the zinc beryllium palladium sulfide Zn7Be8PdS16 (space group P1) was studied in ML-r2SCAN+rVV10, where its estimated band gap equals 0.6 eV.
intermetallic NiRhIrPd (space group P4mm) was studied in ML-DFT-r2SCAN, where its estimated band gap equals 0.0 eV.
Y9Sn4S10 (space group Cmmm) was studied in ML-r2SCAN+rVV10, where its estimated band gap equals 0.0 eV.
CdIn2SiSb4 (space group I-42m) was studied in ML-r2SCAN+rVV10, where its estimated band gap equals 0.4 eV.
Within ML-DFT-r2SCAN, Li3Ca8Al20Zn12 (space group I212121) is found to have an estimated band gap of 0.0 eV.
Within ML-DFT-r2SCAN, Hf4Mg6N4Sb3V3 (space group Cmcm) is found to have an estimated band gap of 0.0 eV.
BCS8Y10 (space group P-1) was studied in ML-r2SCANh, where its estimated band gap equals 0.0 eV.
Ga3SbSn2U6 (space group C2/m) was studied in ML-r2SCAN+rVV10, where its estimated band gap equals 0.0 eV.